Estimated by a model fitted to DFT

crystal	functional	remark	work of separation [J/m²]
hexagonal C(0001)/rhombohedral MgAl$_2$Se$_4$(0001) junction	ML-predicted r2SCAN+rVV10	this method failed a lab check: work of separation	0.3
rhombohedral Ge$_4$As$_2$Te$_7$(0001)/rhombohedral GeTe(11$\bar{2}$0) junction	ML-predicted r2SCAN+rVV10	-	0.3
cubic LaZn(110)/cubic LuRh$_2$(100) junction	ML-predicted r2SCAN+rVV10	-	3.3
Mn5Si3-type Y$_5$Si$_3$(10$\bar{1}$0)/tetragonal K$_2$UO$_4$(001) junction	ML-predicted r2SCAN+rVV10	this method failed a lab check: work of separation	1.1
fcc Cu(111)/orthorhombic GeSe(001) junction	ML-predicted r2SCAN+rVV10	this method failed a lab check: work of separation	1
orthorhombic W$_2$C(111)/orthorhombic Mo$_2$C(010) junction	ML-predicted r2SCAN+rVV10	-	5.2
tetragonal Fe$_2$B(211)/orthorhombic BaAg$_2$(011) junction	ML-predicted r2SCAN+rVV10	-	1.7
La-ended La$_2$SiO$_5$(010)/Ru(0001) interface	ML-predicted r2SCAN+rVV10	this method failed a lab check: a work of adhesion's change between two substrates	1.1
tetragonal TiAl(110)/CaCu5-type YCo$_5$(11$\bar{2}$1) junction	ML-predicted r2SCAN+rVV10	-	4
L12 VIr$_3$(110)/cubic SrMg(100) junction	ML-predicted r2SCAN+rVV10	-	3.6
P42/mnm TiO2(110) on Pnma AlO2H(100)	ML-predicted r2SCAN+rVV10	-	0.4
hexagonal WSe$_2$(0001)/orthorhombic Ca$_2$Ge(100) junction	ML-predicted r2SCAN+rVV10	-	0.7